| compound | symmetry | case | method | result |
|---|---|---|---|---|
| Pb2Bi2SnTe2Se2S2 | R-3m | (0001)-oriented surface | ML-r2SCAN+rVV10 | IP 5.38 eV |
| LaHfNbBi2O9 | C2 | - | ML-DFT (r2SCAN) | conduction-band effective mass 0.96 mₑ |
| CsLi4NbO5 | Cm | - | ML-DFT (r2SCAN) | conduction-band effective mass 3.2 mₑ |
| Gd2V8Ga3Cu8 | P-43m | - | ML-DFT (r2SCAN) | shear modulus μ 57 GPa |